Surrogate-model predictions:

Ba2Na2O3 (space group C2/m) by ML-r²SCAN+rVV10 => electron effective mass 0.58 electron masses